Surrogate-model predictions

Calculations on the Be_{i}–Mo_{La} center in A-La2O3 with estimated HSE06 yield a binding energy of the complex for Mo_{La} (q = 0) + Be_{i} (q = +2) → (Mo_{La}–Be_{i}) (q = +2) (energy released on pairing) of 0.57 eV. Calculations on the Cr_{i}–C_{i} center in monoclinic ZrO2 (P21/c) with ML-HSE06 yield a binding energy of the complex for neutral pair from neutral constituents (energy released on pairing) of 1.99 eV. With ML-HSE06, we obtain for Fe on Al's site next to Fe on Al's site in alpha-Al2O3 (R-3c) a binding energy of the complex for Fe_{Al} (q = -1) + Fe_{Al} (q = -1) → (Fe_{Al}–Fe_{Al}) (q = -2) (energy released on pairing) of -0.13 eV. Calculations on As on N's site next to F on N's site in wurtzite GaN (P63mc) with surrogate HSE06 yield a binding energy of the complex for As_{N} (q = 0) + F_{N} (q = +2) → (As_{N}–F_{N}) (q = +2) (energy released on pairing) of 0.21 eV. With ML-predicted HSE06, we obtain for the Sb_{Si}–Pt_{Ge} center in zinc-blende SiGe (ordered alloy) a binding energy of the complex for Fermi energy at the conduction band edge (energy released on pairing) of 0.97 eV. Calculations on the Se_{P}–Mg_{Ga} center in GaP with ML-estimated HSE06 yield a binding energy of the complex for Fermi energy at mid-gap (energy released on pairing) of 0.67 eV. With ML-HSE06, we obtain for the Sr_{Si}–Ga_{Si} center in Si a binding energy of the complex for neutral pair from neutral constituents (energy released on pairing) of 1.58 eV. With ML-predicted HSE06, we obtain for Pt on C's site next to interstitial O in 4H-SiC (P63mc) a binding energy of the complex for Fermi energy at mid-gap (energy released on pairing) of 1.5 eV. With ML-estimated HSE06, we obtain for the Y_{Ga}–F_{O} center in ZnGaInO4 (P2/m) (ordered alloy) a binding energy of the complex for Fermi energy at the conduction band edge (energy released on pairing) of 0.25 eV. Calculations on the S_{Ge}–Pt_{Ge} center in Ge with ML-predicted HSE06 yield a binding energy of the complex for neutral pair from neutral constituents (energy released on pairing) of 1.54 eV. Calculations on Sb on Ge's site next to Te on O's site in rutile GeO2 (P42/mnm) with estimated HSE06 yield a binding energy of the complex for neutral pair from neutral constituents (energy released on pairing) of -0.03 eV. Calculations on the Ta_{Al}–Ca_{Al} center in AlN with ML-predicted HSE06 yield a binding energy of the complex for Fermi energy at mid-gap (energy released on pairing) of 1.21 eV.